Within ML-r2SCAN meta-GGA, tetragonal YTa4Zn2Ga2Co [P4/nmm] is found to have an Im ε_inter at ħω = 1.25 eV of 28.7.